A fitted model's guesses for known or invented materials (not simulated directly).

Calculations on Fdd2 Ag2O3(110) on Pnnm InS(010) with ML-r2SCAN+rVV10 with HSE06 band edges yield a valence offset (film less substrate) of -0.9 eV. With ML-r2SCAN+rVV10 with HSE06 band edges, we obtain for F-43m ScNiSb(110) on a R3c BiAlO3(11-20) substrate a valence offset (film less substrate) of 3.0 eV.